Calculated results with some random noise added

1. alpha-quartz SiO₂, defect pair of substitutional carbon on the silicon site and substitutional fluorine on the oxygen site: approximate HSE06 hybrid DFT binding energy (C(Si)× + F(O)′ -> (C(Si)–F(O))′, positive = bound) 0.61 eV
2. cubic In₂O₃, defect pair of substitutional silicon on the indium site and substitutional tin on the indium site: approximate HSE06 hybrid DFT binding energy (neutral defects, positive = bound) -0.55 eV